Surrogate-model predictions for materials that may not exist (not calculations).

Ra7Ba25S32 (space group P-6m2)
functional: ML-r²SCAN
estimated VBM–CBM gap: 2.43 eV

zirconium nitride Zr$_4$N (space group Cmce, orthorhombic)
functional: ML-r²SCAN
estimated VBM–CBM gap: 0.00 eV

Ta$_4$GaC$_2$S (space group P-6m2, hexagonal)
functional: ML-r²SCAN
estimated VBM–CBM gap: 0.00 eV

tin selenide SnSe (space group Fm-3m, cubic)
functional: ML-r²SCAN
estimated VBM–CBM gap: 0.00 eV